# Estimates from a network trained on simulations for materials that may not exist (not first-principles results)

Compound, Symmetry, Theory, Young's modulus [GPa]
SrLaFeSeO6, P21, ML-DFT (r2SCAN), 170
Nb4Sc4AlGe3, "P-43m, No. 215", ML-DFT (r2SCAN), 115
AgInTaVO6, Imma, ML-DFT (r2SCAN), 185
Ag2Au2In3, "C2, No. 5", ML-DFT (r2SCAN), 51
Lu7Sc7Mo2As7O9, "P3m1, No. 156", ML-DFT (r2SCAN), 171
NaInSiS4, "Imma, No. 74", ML-r2SCAN+rVV10, 50
Li2Mg2SiS, "R-3m, No. 166", ML-DFT (r2SCAN), 95
W2OsC, P-6m2, ML-DFT (PBEsol), 535
Ba3InSb2O9, "P-3m1, No. 164", ML-DFT (r2SCAN), 211
MnRhAl2, "P4/mmm, No. 123", ML-r2SCAN+rVV10, 237
YGaSn2Ge, "Cmmm, No. 65", ML-DFT (r2SCAN), 76
Ag4Au2Sn, "C2/m, No. 12", ML-DFT (r2SCAN), 68